trigonal V2ZnGa [P-3m1] | ML-r2SCAN | electron-phonon resistivity at 300 K 27 μΩ·cm